# Predictions of a model fitted to DFT

We ran ML-r²SCAN on glassy (Al2O3)0.342(SiO2)0.349(SrO)0.309 (remark: a learned potential made the glass) and found that its formation energy is -3.15 eV/atom. When glassy Sr0.51Si0.44Y0.05O1.158N0.204 is calculated with ML-r²SCAN (remark: a learned potential made the glass), the formation energy is -2.90 eV/atom. We ran ML-r²SCAN+D3 on glassy Ge21As25Te21Se33 (at.%) (remark: a learned potential made the glass) and found that its formation energy is -0.01 eV/atom. We ran ML-r²SCAN on glassy (Ta2O5)0.295(SiO2)0.561(Al2O3)0.144 (remark: a learned potential made the glass) and found that its formation energy is -2.96 eV/atom. When amorphous Si52Mg48 oxide is calculated with ML-r²SCAN (remark: a learned potential made the glass), the formation energy is -2.92 eV/atom. When glassy Ga23Si22S55 (at.%) is calculated with ML-r²SCAN+D3 (remark: a learned potential made the glass), the formation energy is -0.50 eV/atom. We ran ML-r²SCAN+D3 on glassy Ga14Ge27Se7S52 (at.%) (remark: a learned potential made the glass) and found that its formation energy is -0.38 eV/atom. When glassy Ga13Ge23Te50Se14 (at.%) is calculated with ML-r²SCAN+D3 (remark: a learned potential made the glass), the formation energy is -0.11 eV/atom.